{"formula": "tetragonal NSi3", "sg": "P-4m2", "xc": "ML-DFT (r2SCAN)", "vibrational Helmholtz energy A_vib at 100 K [meV atom⁻¹]": 73.3}
{"formula": "Te3Pb3Se2S", "sg": "P3m1", "xc": "ML-r²SCAN+rVV10", "minimum lattice contribution to the thermal conductivity [W/(m·K)]": 0.323}
{"formula": "tetragonal AuGePTi", "sg": "P4/nmm", "xc": "ML-DFT (r2SCAN)", "elastic tensor component C44 [GPa]": 43.1}
{"formula": "Co2SiPdSe6", "sg": "C2/m", "xc": "ML-DFT (r2SCAN)", "Curie–Weiss temperature [K]": -25}
{"formula": "monoclinic sodium lithium iron germanide Na3Li2Fe10Ge10", "sg": "Cm", "xc": "ML-DFT (r2SCAN)", "V/N [A^3/atom]": 15.7}
{"formula": "monoclinic La2O9PbSb2", "sg": "P2_1", "case": "calculated at 300 K", "xc": "ML-DFT (r2SCAN)", "median heat-carrier lifetime [ps]": 6.3}
{"formula": "tetragonal Sr-Pd-Ga compound SrPdGa3", "sg": "I4mm", "xc": "ML-DFT (r2SCAN)", "energy width ΔE of the hyperbolic window [eV]": 0.000}
{"formula": "orthorhombic gallium rhodium selenide GaRhSe3", "sg": "Pnma", "xc": "ML-r²SCAN+rVV10 shifted to the HSE06 gap", "E_onset (direct absorption, α = 1/μm) [eV]": 2.08}
{"formula": "rhombohedral Zr-Ir-Cu compound Zr4IrCu3", "sg": "R-3m", "xc": "ML-DFT (r2SCAN)", "interband contribution to ε2 at 1 eV": 44.1}
{"formula": "tetragonal IrSc2Si6V", "sg": "I4mm", "xc": "ML-DFT (r2SCAN)", "free-carrier plasma energy without interband screening [eV]": 3.26}
{"formula": "tetragonal B3Ca2Ni4Si", "sg": "P4mm", "xc": "ML-DFT (r2SCAN)", "intensity reflection coefficient at 550 nm [%]": 49.1}
{"formula": "monoclinic As2CaLa2Se8Sn", "sg": "C2/m", "case": "calculated at 300 K", "xc": "ML-r²SCAN+rVV10", "anharmonic linewidth/frequency (heat-capacity-weighted, %)": 4.46}
{"formula": "Cu2RuO4", "sg": "P2/m", "xc": "ML-DFT (r2SCAN)", "SOC-corrected cohesive energy [eV atom⁻¹]": 4.49}
{"formula": "triclinic HgSe3Si2Te4Zn2", "sg": "P1", "case": "calculated at 300 K", "xc": "ML-DFT (r2SCAN)", "phononic part of the thermal conductivity [W/(m·K)]": 1.35}
{"formula": "orthorhombic rhodium platinum antimonide Rh2PtSb", "sg": "Immm", "xc": "ML-DFT (r2SCAN)", "hydrostatic bulk modulus [GPa]": 218}
{"formula": "monoclinic Al4B3W3Zn4", "sg": "C2", "xc": "ML-DFT (r2SCAN)", "hydrostatic bulk modulus [GPa]": 167}
{"formula": "Sc2Ni2Al", "sg": "Cmmm", "xc": "ML-DFT (r2SCAN)", "elastic tensor component C12 [GPa]": 90}
{"formula": "CdCN2(11-20)/hexagonal GaN(11-20)", "xc": "ML-r²SCAN+rVV10 with HSE06 band edges", "CBO (CdCN2 − GaN) [eV]": 0.45}
{"formula": "orthorhombic lanthanum disulphide", "case": "N replacing S, at the defect's most favorable μ limit", "xc": "ML-r²SCAN with HSE06 band edges", "remark": "further charges may be stable", "defect formation energy of the +2 charge state for EF at the valence band edge [eV]": 2.56}
{"formula": "Fe–Co–Ni–B metallic glass (57 at.% Fe, 14 at.% Co, 5 at.% Ni and 24 at.% B)", "xc": "ML-DFT (r2SCAN)", "remark": "a learned potential made the glass", "average coordination number": 12.1}
{"formula": "rhombohedral Ca2LiNi2Pd5Te4", "sg": "R3m", "xc": "ML-DFT (r2SCAN)", "elastic tensor component C11 [GPa]": 119}
{"formula": "rhombohedral Bi-Ag-In compound Bi3Ag2In7", "sg": "R-3m", "xc": "ML-DFT (r2SCAN)", "luminous transmittance of a 10 nm thick film [%]": 14.0}
{"formula": "Bi2CoTiO6", "sg": "P21/c", "xc": "ML-r²SCAN+U shifted to the HSE06 gap", "E_onset (direct absorption, α = 10/μm) [eV]": 3.71}
{"formula": "tetragonal S6Sc23Se28Ta", "sg": "I4/m", "xc": "ML-DFT (r2SCAN)", "average speed of sound [km s⁻¹]": 3.33}
{"formula": "orthorhombic Zn-Au-Pt compound Zn2Au3Pt", "sg": "Pmm2", "xc": "ML-DFT (r2SCAN)", "interband contribution to ε2 at 5 eV": 5.55}
{"formula": "monoclinic sodium scandium bismuth sulfide Na3ScBi2S6", "sg": "C2/m", "xc": "ML-r²SCAN + spin-orbit coupling", "r2SCAN band gap with spin-orbit coupling [eV]": 1.67}
{"formula": "triclinic Br2H30N2NiO6P12", "sg": "P-1", "xc": "ML-r²SCAN+rVV10", "density-of-states mass md* for holes [m_0]": 7.8}
{"formula": "YFeCu4", "sg": "Cmmm", "xc": "ML-DFT (r2SCAN)", "elastic tensor component C66 [GPa]": 49.3}
{"formula": "a-P–Te–Se (17 at.% P, 12 at.% Te and 71 at.% Se)", "xc": "ML-r²SCAN+rVV10", "remark": "a learned potential made the glass", "average bond length [angstrom]": 2.384}
{"formula": "Ca3PuTe4", "sg": "P4/mmm", "xc": "ML-r²SCAN+rVV10", "luminous transmittance of a 10 nm thick film [%]": 84.9}
{"formula": "tetragonal Ni-Cd compound Ni5Cd", "sg": "P4/mmm", "xc": "ML-DFT (r2SCAN)", "ρλ product along the best axis [×10⁻¹⁶ Ω m²]": 7.0}
{"formula": "monoclinic AsFO2", "sg": "Cc", "xc": "ML-r²SCAN shifted to the HSE06 gap", "long-wavelength refractive index": 1.76}